{"formula": "Au (111) on CaMoO4 (101), lattice match 4", "xc": "ML-r2SCAN+rVV10", "remark": "this method failed a lab check", "work per unit area to separate the interface into two free surfaces [J/m²]": 0.52}
{"formula": "PtSb (10-11) on BeSe (100)", "xc": "ML-r2SCAN+rVV10", "remark": "this method failed a lab check", "work per unit area to separate the interface into two free surfaces [J/m²]": 1.16}
{"formula": "Fm-3m VN(100) on Fd-3m PrPt2(111)", "xc": "ML-r2SCAN+rVV10", "remark": "this method failed a lab check", "work per unit area to separate the interface into two free surfaces [J/m²]": 2.24}
{"formula": "KSnAs (10-10) on Te2O5 (001)", "xc": "ML-r2SCAN+rVV10", "remark": "this method failed a lab check", "work per unit area to separate the interface into two free surfaces [J/m²]": 0.93}
{"formula": "AgTaF6 (001) on Nb3Au (100)", "xc": "ML-r2SCAN+rVV10", "remark": "this method failed a lab check", "work per unit area to separate the interface into two free surfaces [J/m²]": 1.91}
{"formula": "Fm-3m LaS(100) on F-43m CdS(110)", "xc": "ML-r2SCAN+rVV10", "remark": "this method failed a lab check", "work per unit area to separate the interface into two free surfaces [J/m²]": 1.09}
{"formula": "P213 RhSi(100) on F-43m AlP(110)", "xc": "ML-r2SCAN+rVV10", "remark": "this method failed a lab check", "work per unit area to separate the interface into two free surfaces [J/m²]": 1.36}
{"formula": "Fm-3m Pt(100) on I4/mmm BaO2(001)", "xc": "ML-r2SCAN+rVV10", "remark": "this method failed a lab check", "work per unit area to separate the interface into two free surfaces [J/m²]": 1.22}